Surrogate-model predictions

[surrogate r2SCAN+rVV10] orthorhombic IrGe (011) with a fcc Cu (100) overlayer: work of separation = 2.74 J/m²
[surrogate r2SCAN+rVV10] trigonal MgCl2 (0001) with a trigonal Sb2Te (0001) overlayer (remark: this method failed a lab check: work of separation): work of separation = 0.18 J/m²
[surrogate r2SCAN+rVV10] C2/m NbAs2(001) on I4/m Hf5Te4(110): work of separation = 1.62 J/m²
[surrogate r2SCAN+rVV10] tetragonal CuInSe2 (101) with an orthorhombic Cu2SnTe3 (010) overlayer (remark: this method failed a lab check: work of separation): work of separation = 0.34 J/m²
[surrogate r2SCAN+rVV10] P4/mmm CoPt(001) on Cmcm VB(010): work of separation = 5.76 J/m²
[surrogate r2SCAN+rVV10] rhombohedral SrZrN2 (10-14) with a L12 Ni3Si (110) overlayer (remark: this method failed a lab check: work of separation): work of separation = 2.93 J/m²
[surrogate r2SCAN+rVV10] cubic Xe (110) with an orthorhombic Y3TaO7 (100) overlayer: work of separation = 0.2 J/m²
[surrogate r2SCAN+rVV10] fcc Rh (111) with a hexagonal Hf (0001) overlayer: work of separation = 5.81 J/m²
[surrogate r2SCAN+rVV10] rhombohedral B (10-11) with a rhombohedral NaNO3 (0001) overlayer: work of separation = 1.9 J/m²
[surrogate r2SCAN+rVV10] I4/mcm Ta2B(001) on Fm-3m ScS(100): work of separation = 2.2 J/m²
[surrogate r2SCAN+rVV10] trigonal SrMg2N2 (0001) with a cubic CdTe (111)B overlayer: work of separation = 0.82 J/m²
[surrogate r2SCAN+rVV10] rhombohedral LaCuO3 (11-20) with a hexagonal NbAu2 (10-10) overlayer: work of separation = 4.82 J/m²
[surrogate r2SCAN+rVV10] Fm-3m YPo(100) on Amm2 BaTiO3(100) (remark: this method failed a lab check: work of separation): work of separation = 1.43 J/m²
[surrogate r2SCAN+rVV10] hexagonal ZrB2 (10-11) with a monoclinic Pt3Si (11-1) overlayer: work of separation = 3.7 J/m²
[surrogate r2SCAN+rVV10] tetragonal CoSn2 (100) with a monoclinic MoO2 (010) overlayer: work of separation = 0.78 J/m²
[surrogate r2SCAN+rVV10] trigonal Ho2O2Se (0001) with an AuCu3-type TmIn3 (111) overlayer (remark: this method failed a lab check: work of separation): work of separation = 1.12 J/m²
[surrogate r2SCAN+rVV10] P-6m2 MoP(10-10) on P-4m2 CdZnTe2(001) [zincblende (100)] (remark: this method failed a lab check: work of separation): work of separation = 0.73 J/m²
[surrogate r2SCAN+rVV10] orthorhombic PbZrO3 (001) with a sulvanite-type Cu3TaTe4 (100) overlayer: work of separation = 0.83 J/m²
[surrogate r2SCAN+rVV10] P63/mcm Zr5Ge3(10-10) on P42/mnm SnO2(100) (remark: this method failed a lab check: work of separation): work of separation = 5.09 J/m²
[surrogate r2SCAN+rVV10] tetragonal PrOCl (001) with an orthorhombic CaCl2 (010) overlayer: work of separation = 0.49 J/m²
[surrogate r2SCAN+rVV10] chalcopyrite CaGeN2 (110) with a monoclinic Zn2V2O7 (111) overlayer: work of separation = 1.35 J/m²
[surrogate r2SCAN+rVV10] orthorhombic Ca2Ga2O5 (010) with a trigonal Ta2C (01-11) overlayer (remark: this method failed a lab check: work of separation): work of separation = 2.63 J/m²
[surrogate r2SCAN+rVV10] cubic LaMg (100) with a tetragonal Hf2Si (001) overlayer: work of separation = 2.46 J/m²
[surrogate r2SCAN+rVV10] rhombohedral SnSb2Te4 (0001) with a 1:2 ordered perovskite Ba3MgNb2O9 (0001) overlayer: work of separation = 0.42 J/m²